Estimated by a model fitted to DFT

formula; functional; remark; work of separation W_sep [J/m2]
I41/amd YSi2(103) on I41md NbAs(103); ML-estimated r²SCAN+rVV10; -; 1.52
Bi2MgO6(100)/BaNiO3(11-20) stack; ML-estimated r²SCAN+rVV10; -; 1.38
Fd-3m NdMg2(111) on Pmc21 AlGaN2(010) [wurtzite (10-10)]; ML-estimated r²SCAN+rVV10; this method failed a lab check: work of separation; 2.67
LiPd(10-11)/Sb2TeSe2(0001) stack; ML-estimated r²SCAN+rVV10; this method failed a lab check: work of separation; 1.26